Rough figures, taken from calculations and perturbed at random

1. monoclinic HfO2, substitutional Lu on the Hf site paired with F substituting for O at nearest-neighbour distance: approximate HSE06 binding energy in the neutral charge state 5.34 eV